Estimates from a network trained on simulations for real and hypothetical materials:

Crystal, Symmetry, Case, Method, Remark, (0/+) defect level above the top of the valence band [eV]
CaRa₄O₅, "I4/m, No. 87", point defect Mg_Ca, ML-HSE06, further charges may be stable, 0.42
Sn₃GaIn₂Na₃Se₁₂, "Pbcn, No. 60", point defect Mg_Na, ML-DD-RSH-CAM, further charges may be stable, 2.25
Ge₂SiO₆, "C2/c, No. 15", point defect N_O, ML-r²SCAN with HSE06 band edges, further charges may be stable, 1.25
CrZr₄As₄O₁₉, "Pbcm, No. 57", point defect V_Zr, ML-DD-RSH-CAM, further charges may be stable, 1.67
Sr2ZnSe3, Cc, Se on Zn's site, ML-HSE06, further charges may be stable, 0.66
Cu2HgSiTe3S, Cm, Cl on S's site, ML-HSE06, further charges may be stable, 0.77
magnesium metagermanate (MgGeO₃), "C2/c, No. 15", point defect Tm_Mg, ML-HSE06, further charges may be stable; 4f levels left out, 4.48
SnBa₅Te₆, "C2/m, No. 12", point defect Tb_Ba, ML-r²SCAN+rVV10 with HSE06 band edges, further charges may be stable; 4f levels left out, 2.25